Estimated by a model fitted to DFT

1. bixbyite In2O3, Cu in place of one In atom paired with a Ti atom occupying an In site: surrogate HSE06 (remark: shallow levels aren't counted) distance of the +1/0 level below the conduction band 1.67 eV
2. α-quartz SiO2, C_O substitution paired with Zn on the Si site: ML-estimated HSE06 (remark: shallow levels aren't counted) charge transition level (+1/0) below the conduction band minimum 4.32 eV
3. wurtzite GaN, nearest-neighbor pair of substitutional strontium on the gallium sublattice and phosphorus in place of one nitrogen atom: ML-HSE06 (remark: shallow levels aren't counted) depth of the +4/+1 level below the CBM 2.72 eV
4. quartz-type GeO2, Al on Ge's site next to interstitial Fe: ML-estimated HSE06 (remark: shallow levels aren't counted) charge transition level (+2/+1) below the conduction band minimum 5.38 eV
5. 4H-SiC, complex of niobium on the carbon site and a silicon atom occupying a carbon site: ML-estimated HSE06 (remark: shallow levels aren't counted) distance of the +2/+1 level below the conduction band 2.61 eV